These calculated values have been blurred a little, so none is exact.

The short answer is that the approximate HSE06 + SOC bulk-to-site segregation energy for Se for Si in plane 3 (site 1, with 4 Si as neighbours) at a contact of amorphous Ti0.50Si0.50 on Si, wide sample 7 (remark: the film changed) is about -1.7 eV.
The predicted valence band offset (HfO₂ relative to K₂O) for Fm-3m HfO2(111) on Fm-3m K2O(111), using approximate r2SCAN+rVV10 with HSE06 band edges, is -4.11 eV.
For the migration barrier ΔEm in all three dimensions (upper limit) of H diffusing interstitially in ordered Hf₀.₅Zr₀.₅O₂ (Pc, ordered ferroelectric, q = +1), approximate DFT-r2SCAN yields about 0.99 eV.
[approximate DFT-HSE06] The binding energy of the complex (neutral pair from neutral constituents, positive if bound) for Mg on Al's site next to N on O's site in α-Al2O3 (R-3c) is 1.13 eV.
Our approximate HSE06 + SOC estimate of the conduction band offset (Si₀.₉₆₈₇₅Ge₀.₀₃₁₂₅ relative to Ge) for the Ge/Si₁₋ₓGeₓ (x = 0.03125) heterojunction, (001) orientation, at the in-plane lattice constant of Ge is about -0.83 eV.
For vacancy-assisted diffusion of substitutional Ni on Rh sites in rhodium (Fm-3m, fcc), the solute–vacancy pair binding energy (negative = repulsive) expected from approximate DFT-r2SCAN is 0.03 eV.
As for aluminum sitting on gallium or indium sites where the In₀.₅Ga₀.₅P layer meets the underlying GaAs(001) (1.56×10¹⁴ cm⁻²), the segregation energy from bulk GaAs with approximate DFT-HSE06 comes out at about -0.12 eV.
Here the metastable charge-state transition level (+1/+2) referenced to the VBM for the P_Ge–Bi_Ge complex in germanium-I is given by approximate DFT-HSE06 as 0.7 eV.
Going by approximate DFT-HSE06, the charge-state transition level (-3/-2) referenced to the VBM for the C_Si–B_Si complex in beta-silicon nitride (P6₃/m) should be 5.03 eV.
According to approximate DFT-r2SCAN, the energy barrier for three-dimensional migration for vacancy-assisted diffusion of substitutional N on O sites in alumina (R-3c, corundum, q = +1) equals about 2.9 eV.
This section concerns Te replacing As at the interface between In₀.₅Al₀.₅As and the In₀.₅Ga₀.₅As(001) substrate (1.44×10¹⁴ cm⁻²), whose segregation energy from bulk In₀.₅Ga₀.₅As in approximate DFT-HSE06 is 0.1 eV.
Approximate DFT-HSE06 puts the charge-state transition level (+2/+4) referenced to the VBM for the Cd_Ga–C_N complex in wurtzite gallium nitride (remark: C_N–Cd_Ga(+4) may not be converged) at about 1.15 eV.
Our approximate HSE06 + SOC (Ansatz) estimate of the shift in the Schottky barrier for electrons for the antimony dopant replacing silicon at site 1 of atomic plane 4 (coordinated by 4 Si) at the interface between silicon and amorphous Pt₀.₅₀Si₀.₅₀, sample 1 is about -1.1 eV.
The approximate DFT-r2SCAN value of the energy for Ge-site substitution in the third atomic layer of Ge with respect to the main interfacial site for substitutional Mg on Ge or Si sites at the Si₀.₅Ge₀.₅/Ge(001) interface (1.55×10¹⁴ cm⁻²) (remark: the alloy is an ordered stand-in) is about 0.00 eV.
